# Values estimated by a neural network (not simulated directly)

Calculations on Pt2Y6Se3S (C2/m) with ML-r2SCAN yield a mean interband ε2 from 800 to 2500 nm of 20.5.
Calculations on Bi2CuEu (P4/mmm) with ML-r2SCAN+rVV10 yield a mean interband ε2 from 800 to 2500 nm of 39.4.
Calculations on PtLaP (P213) with ML-r2SCAN yield a mean interband ε2 from 800 to 2500 nm of 22.2.
Calculations on Y3Ho (Pnma) with ML-r2SCAN yield a mean interband ε2 from 800 to 2500 nm of 29.8.
Calculations on AuGa2 (Pbam) with ML-r2SCAN yield a mean interband ε2 from 800 to 2500 nm of 42.8.
With ML-r2SCAN, we obtain for InNi2Th4Ge4 (C2/m) a mean interband ε2 from 800 to 2500 nm of 32.0.
Calculations on AlFe7 (I4/mmm) with ML-r2SCAN yield a mean interband ε2 from 800 to 2500 nm of 39.0.
With ML-r2SCAN, we obtain for PtRhMg (Imma) a mean interband ε2 from 800 to 2500 nm of 55.9.